Rough figures, taken from calculations and perturbed at random.

When migration of the Co$_\text{Au}$–V$_\text{Au}$ pair in Au is treated with approximate r²SCAN, the energy of vacancy formation is 0.42 eV.
The energy of vacancy formation that approximate r²SCAN assigns to migration of the In$_\text{Ir}$–V$_\text{Ir}$ pair in Ir is about 1.42 eV.
With approximate r²SCAN, the energy of vacancy formation for migration of the Sn$_\text{Rh}$–V$_\text{Rh}$ pair in Rh is 1.75 eV.
Our approximate r²SCAN estimate of the energy of vacancy formation for migration of the Ni$_\text{Au}$–V$_\text{Au}$ pair in Au (remark: 2 of the search's elastic bands or relaxations gave no result, which could hide a lower path) is about 0.5 eV.
The predicted energy of vacancy formation for migration of the In$_\text{Al}$–V$_\text{Al}$ pair in Al, using approximate r²SCAN, is about 1.06 eV.
Density functional theory with approximate r²SCAN puts the energy of vacancy formation for Ge migration by the vacancy mechanism in Au (Fm-3m, fcc, on Au's site, paired with a vacancy of Au) at 0.53 eV.
